Crystal; Method; Shortest distance across the interface [Å]
Th(111) [Fm-3m] deposited on CaO(100) [Fm-3m]; ML-r²SCAN+rVV10; 2.50